Machine-learning estimates for possibly hypothetical materials (not simulated directly):

ML-r²SCAN run on Ti₆Ru₇Al₁₆ in Fm-3m, #225, (111)-oriented surface finished: work function = 4.19 eV
ML-r²SCAN run on Hf2OsSb in P4/mmm, (001) surface finished: work function = 4.64 eV